According to ML-r2SCAN+U, VEuSrO₂Br₂ (#107) has a Poisson's ratio ν of 0.269. At the ML-DFT-r2SCAN level, ZrSb₂Ru₂ (#13) shows a Poisson's ratio ν of 0.326.